## Cs₂TeO₂Br₄ [P2₁/c, monoclinic]
ML-HSE results
estimated bandgap energy: 2.97 eV